monoclinic La3 O12 V4 Zr1 [Pm, monoclinic], neutral O vacancy, under oxygen-rich conditions by ML-DFT (r2SCAN) → defect formation enthalpy ΔHf 5.9 eV
cubic Rb3VO4 (rubidium orthovanadate) [P213, cubic], neutral Rb vacancy, under rubidium-rich conditions by ML-DFT (r2SCAN) → defect formation enthalpy ΔHf 4.2 eV
monoclinic B3 Ba1 C2 N1 [C2/c, monoclinic], neutral N vacancy, under nitrogen-rich conditions by ML-DFT (r2SCAN) → defect formation enthalpy ΔHf 5.7 eV
orthorhombic K2 O7 Te2 [Imma, orthorhombic], neutral O vacancy, under oxygen-rich conditions by ML-r2SCAN+rVV10 → defect formation enthalpy ΔHf 1.7 eV
orthorhombic Co1 Mn1 Sn1 [Pnma, orthorhombic], neutral Co vacancy, under cobalt-rich conditions by ML-DFT (r2SCAN) → defect formation enthalpy ΔHf 0.3 eV
monoclinic In1 Pt2 Te1 [P21/c, monoclinic], neutral In vacancy, under indium-rich conditions by ML-DFT (r2SCAN) → defect formation enthalpy ΔHf 2.5 eV
tetragonal Se3 Tm4 V1 [I4/mmm, tetragonal], neutral Se vacancy, under selenium-rich conditions by ML-DFT (r2SCAN) → defect formation enthalpy ΔHf 4.7 eV
C11H14O4 [P21], neutral O vacancy, O-rich by ML-r2SCAN+rVV10 → defect formation enthalpy ΔHf 2.6 eV
rhombohedral Al3 B1 C1 [R3m, rhombohedral], neutral B vacancy, under boron-rich conditions by ML-DFT (r2SCAN) → defect formation enthalpy ΔHf 2.0 eV
orthorhombic Sr2CuO3 (distrontium cuprate) [Immm, orthorhombic], neutral Cu vacancy, under copper-rich conditions by ML-DFT (r2SCAN) → defect formation enthalpy ΔHf 1.8 eV
triclinic Al1 Ga3 Mg1 O7 [P1, triclinic], neutral O vacancy, under oxygen-rich conditions by ML-DFT (r2SCAN) → defect formation enthalpy ΔHf 4.7 eV
orthorhombic CdSiP2 (cadmium silicon phosphide) [Pna21, orthorhombic], neutral Cd vacancy, under cadmium-rich conditions by ML-r2SCAN+rVV10 → defect formation enthalpy ΔHf 3.3 eV
rhombohedral Cs1 Pr1 S2 [R-3m, rhombohedral], neutral S vacancy, under sulfur-rich conditions by ML-r2SCAN+rVV10 → defect formation enthalpy ΔHf 5.0 eV
trigonal Al15 Co15 Nb1 Nd3 Sn2 [P3m1, trigonal], neutral Nb vacancy, under niobium-rich conditions by ML-DFT (r2SCAN) → defect formation enthalpy ΔHf 1.7 eV
monoclinic Ag2 O4 Ti1 [C2/m, monoclinic], neutral O vacancy, under oxygen-rich conditions by ML-DFT (r2SCAN) → defect formation enthalpy ΔHf 0.5 eV
triclinic Ca1 Cu3 Li1 S3 Se4 Sn2 [P-1, triclinic], neutral Sn vacancy, under tin-rich conditions by ML-DFT (r2SCAN) → defect formation enthalpy ΔHf 2.7 eV
Rh2Ga9 [Pc], neutral Rh vacancy, Rh-rich by ML-DFT (r2SCAN) → defect formation enthalpy ΔHf 2.6 eV
orthorhombic O6 Ra1 Sb2 [Cmcm, orthorhombic], neutral Sb vacancy, under antimony-rich conditions by ML-DFT (r2SCAN) → defect formation enthalpy ΔHf 10.7 eV
monoclinic HoNiO3 (holmium nickelate) [P21/m, monoclinic], neutral Ni vacancy, under nickel-rich conditions by ML-r2SCAN+U → defect formation enthalpy ΔHf 4.3 eV
HgZn4Se5 [I-4m2], neutral Se vacancy, Se-rich by ML-hybrid DFT (HSE06) → defect formation enthalpy ΔHf 2.0 eV
hexagonal NbB2 (niobium diboride) [P6/mmm, hexagonal], neutral Nb vacancy, under niobium-rich conditions by ML-DFT (r2SCAN) → defect formation enthalpy ΔHf 1.2 eV
tetragonal Ag1 In3 Sc12 [P4/mmm, tetragonal], neutral Sc vacancy, under scandium-rich conditions by ML-DFT (r2SCAN) → defect formation enthalpy ΔHf 1.3 eV
trigonal Cu3 Sb1 Te4 [P-31m, trigonal], neutral Te vacancy, under tellurium-rich conditions by ML-DFT (r2SCAN) → defect formation enthalpy ΔHf 1.1 eV
monoclinic Ge1 O8 Ra1 V2 [C2/m, monoclinic], neutral Ge vacancy, under germanium-rich conditions by ML-DFT (r2SCAN) → defect formation enthalpy ΔHf 10.7 eV
Sr2Ag5Ge3 [Ibam], neutral Sr vacancy, Sr-rich by ML-DFT (r2SCAN) → defect formation enthalpy ΔHf 3.5 eV
orthorhombic Ga1 Mg5 Pd6 [Immm, orthorhombic], neutral Pd vacancy, under palladium-rich conditions by ML-DFT (r2SCAN) → defect formation enthalpy ΔHf 1.5 eV
monoclinic Cu3 In3 O8 [P21/c, monoclinic], neutral In vacancy, under indium-rich conditions by ML-DFT (r2SCAN) → defect formation enthalpy ΔHf 6.8 eV
monoclinic Ga1 O1 S1 Sn1 [P21/c, monoclinic], neutral Sn vacancy, under tin-rich conditions by ML-DFT (r2SCAN) → defect formation enthalpy ΔHf 1.4 eV
orthorhombic Dy5 Mn3 Se7 Te6 [Cmcm, orthorhombic], neutral Mn vacancy, under manganese-rich conditions by ML-r2SCAN+rVV10 → defect formation enthalpy ΔHf 2.0 eV
rhombohedral O9 Ra3 Sn2 [R-3c, rhombohedral], neutral O vacancy, under oxygen-rich conditions by ML-DFT (r2SCAN) → defect formation enthalpy ΔHf 0.4 eV
orthorhombic Ca1 Pt1 Zn2 [Cmcm, orthorhombic], neutral Ca vacancy, under calcium-rich conditions by ML-DFT (r2SCAN) → defect formation enthalpy ΔHf 2.7 eV
trigonal K2 Pd2 Sn1 [P-3m1, trigonal], neutral K vacancy, under potassium-rich conditions by ML-DFT (r2SCAN) → defect formation enthalpy ΔHf 1.2 eV